Estimated by a model fitted to DFT

{"formula": "LaPd₃ (111) (Pm3̄m)/TaN (101̄0) (P6̄m2) interface", "xc": "estimated r2SCAN+rVV10", "ideal work of separation [J/m²]": 1.89}
{"formula": "Li₂Te (110) (Fm3̄m)/PbCl₂ (100) (Pnma) interface", "xc": "estimated r2SCAN+rVV10", "ideal work of separation [J/m²]": 0.53}
{"formula": "Cu₂MgSiSe₄ (010) (Pmn2₁)/AgCuS (001) (Cmcm) interface", "xc": "estimated r2SCAN+rVV10", "ideal work of separation [J/m²]": 0.75}
{"formula": "Zr₅Te₆ (101̄0) (P3̄m1)/ThO₂ (111) (Fm3̄m) interface", "xc": "estimated r2SCAN+rVV10", "remark": "this method failed a lab check: work of separation", "ideal work of separation [J/m²]": 0.83}